Machine-learning estimates, not calculations

{"compound": "HgIn(112̄0) with a Ni₃Si(100) overlayer", "method": "surrogate r2SCAN+rVV10", "W_sep [J m-2]": 2.8}
{"compound": "R-3c Ti2O3(01-12) on Pnnm FeP2(001)", "method": "surrogate r2SCAN+rVV10", "remark": "this method failed a lab check: work of separation", "W_sep [J m-2]": 2.5}
{"compound": "PdSe₂(001) with a Cu(110) overlayer", "method": "surrogate r2SCAN+rVV10", "remark": "this method failed a lab check: work of separation", "W_sep [J m-2]": 1.4}
{"compound": "KLaTe₂(0001) with a GaF₃(0001) overlayer", "method": "surrogate r2SCAN+rVV10", "W_sep [J m-2]": 0.7}
{"compound": "GaSe(0001) (P6₃/mmc) with an Au(111) overlayer", "method": "surrogate r2SCAN+rVV10", "remark": "this method failed a lab check: work of separation", "W_sep [J m-2]": 0.5}
{"compound": "KNdTe₂(0001) with a Pt(100) overlayer", "method": "surrogate r2SCAN+rVV10", "remark": "this method failed a lab check: work of separation", "W_sep [J m-2]": 0.7}
{"compound": "cubic CdS(100) with a NbP(101) overlayer", "method": "surrogate r2SCAN+rVV10", "remark": "this method failed a lab check: work of separation", "W_sep [J m-2]": 2.4}
{"compound": "Y₂Si₂O₇(110) with a Pr₂O₂Te(101) overlayer", "method": "surrogate r2SCAN+rVV10", "W_sep [J m-2]": 1}